tetragonal Ni2Cu5Ti4Dy2La5 in I4/mmm, no. 139
functional: ML-GGA-PBEsol
resistivity ρ at 300 K: 112 uOhm cm

ZnSe(110) contacted by NbC
functional: ML-r²SCAN
interfacial energy γ: 0.68 J/m^2

diamond(001) contacted by TaAl3
functional: ML-r2SCAN with HSE06 band edges
remark: this method failed a lab check
n-type Schottky barrier height: 4.27 eV

monoclinic Ti7ScYN6 in Pm, no. 6
functional: ML-r²SCAN
formation enthalpy: -1.63 eV per atom